These calculated values have been blurred a little, so none is exact.

Approximate HSE06 ε(3−/4−) − Ev for an oxygen divacancy (VO–VO) in monoclinic hafnium oxide (P2_1/c) (remark: at or just beyond a band edge in HSE06): 5.88 eV.
System: the In0.0625Ga0.9375P/In0.0625Al0.9375P interface (substrate: GaP(001)); functional: approximate HSE06 with spin–orbit coupling; valence band step from In0.0625Al0.9375P to In0.0625Ga0.9375P: about 0.53 eV.
We consider a vacancy of Si next to interstitial O in β-Si3N4 (P63/m) (remark: v_Si–O_i(-1) can rearrange into a lower defect; v_Si–O_i(-2) can rearrange into a lower defect; v_Si–O_i can rearrange into a lower defect), for which the approximate PBE0 ε(−/2−) − Ev is about 2.8 eV.
When the aluminum-zinc pair (AlGa–ZnGa) in monoclinic gallium oxide is treated with approximate HSE06, the Ec − ε(0/−) is about 3.1 eV.
The approximate HSE06 result for the energy for Si-site substitution in the Si0.5Ge0.5 interior with respect to the main interfacial site of Ga incorporated on Ge or Si sites at the boundary between the Si0.5Ge0.5 layer and the underlying Si(111) (at a coverage of 1.95 × 10¹⁴ atoms cm⁻²) (remark: the alloy is an ordered stand-in) is -0.03 eV.
For the barium-hydrogen pair (Ba_Hf–H_i) in monoclinic hafnium oxide, the ε(−/3−) − Ev at the approximate HSE06 level of theory is about 4.40 eV.
Approximate r²SCAN+rVV10 with HSE06 band edges Schottky barrier to the valence band for TiSi2(010) (Cmcm) on orthorhombic Si2N2O(110) (remark: this method failed a lab check: a barrier's change between two metals on one substrate): about 3.3 eV.
The approximate r2SCAN Eb (Mg_Zn^× + V_In′′ ⇌ (Mg_Zn–V_In)′′, energy cost of separating the pair) for the magnesium-vacancy pair (MgZn–VIn) in monoclinic InGaZnO4 (IGZO) (P2/m, ordered alloy) (remark: Mg_Zn–v_In(-2) can rearrange into a lower defect; Mg_Zn–v_In can rearrange into a lower defect) is -0.2 eV.
The approximate HSE06 ε(2−/3−) − Ev for Be on Al's site next to a vacancy of Al in wurtzite AlN (P63mc) (remark: Be_Al–v_Al can rearrange into a lower defect) is about 2.26 eV.
Checked the approximate r²SCAN (VASP, relaxed) impurity segregation energy from the bulk for an atom of arsenic inserted among 2 Ti and 6 Si neighbours in a void of the amorphous Ti0.50Si0.50 contact film on Si (sample no. 6, site no. 3) and got 0.28 eV.
